Rough figures, taken from calculations and perturbed at random

The N_O-Ta_Hf pair in ferroelectric orthorhombic HfO2 was studied in approximate HSE06 (remark: some electrons of N_O–Ta_Hf(-5) may be the host's own; N_O–Ta_Hf(-5) may not be converged; some electrons of N_O–Ta_Hf(-6) may be the host's own; N_O–Ta_Hf(-6) may not be converged), where its thermodynamic -5/-6 level above the valence band equals 5.81 eV.
A missing carbon atom beside sulfur in place of one carbon atom in 4H-SiC was studied in approximate HSE06, where its transition level above valence band (+2/+1) equals 1.41 eV.